compound & theory & remark & ΔE$_{f}$ [eV atom⁻¹] \\
\hline
melt-quenched amorphous Fe$_{50}$C$_{38}$Ni$_{12}$ & ML-DFT-r2SCAN & a learned potential made the glass & 0.34 \\
amorphous Si54Al46 oxynitride with 19% N & ML-r2SCAN+rVV10 & a learned potential made the glass & -2.64 \\
glassy 80GeO$_{2}$-12HfO$_{2}$-8SiO$_{2}$ (mol%) & ML-r2SCAN+rVV10 & a learned potential made the glass & -2.04 \\
glassy 76.5SiO$_{2}$-17.9B$_{2}$O$_{3}$-5.6Lu$_{2}$O$_{3}$ (mol%) & ML-r2SCAN+rVV10 & a learned potential made the glass & -2.91 \\